compound & space group & case & theory & remark & result \\
\hline
C₁₄H₁₃BrF₄P₂O & P1̄ & - & ML-r2SCAN+rVV10 & - & CBM effective mass 6.0 m₀ \\
amorphous Mg51Si30Ti19 oxide & - & - & ML-r2SCAN with HSE06's shift & a learned potential made the glass; this method failed a lab check & estimated Tauc optical gap 4.56 eV \\
ScAgTe₂ & C2/m & - & ML-DFT (r2SCAN) & - & hole eff. mass 0.302 m₀ \\
InSb₂S₄Cl(201̄) & C2/m & from the bulk band edges & ML-r2SCAN+rVV10 & - & ionisation energy 6.18 eV \\
SnFe₂Se₃F₂ & Pnma & - & ML-DFT (r2SCAN) & - & εs 18.6 \\
ScTaGe2 & Pmn21 & - & ML-r2SCAN+rVV10 & - & shear modulus G 76 GPa \\
a-Ge₄₄Sb₃₀Se₁₈Te₈ & - & - & ML-DFT (r2SCAN) & a learned potential made the glass & static dielectric constant 30.2 \\
Ba₂OsTe₆H & Cm & - & ML-DFT (r2SCAN) & - & estimated VBM–CBM gap 0.00 eV \\
Fm-3m ZrN(100) on C2/c Nb2O5(111) & - & - & ML-r2SCAN+rVV10 with HSE06 band edges & this method failed a lab check & electron injection barrier 0.31 eV \\
NbVFeO₆ & P4₂nm & - & ML-r2SCAN+U & without LO-TO splitting & highest-frequency Γ mode without LO–TO splitting 819 cm^-1 \\
NdZr2VCd4O12 & P2/c & - & ML-DFT (r2SCAN) & - & shear modulus G 59 GPa \\
PtRuCu₃In₅Y₄ & I4mm & - & ML-DFT (r2SCAN) & - & ΔEf -0.54 eV per atom \\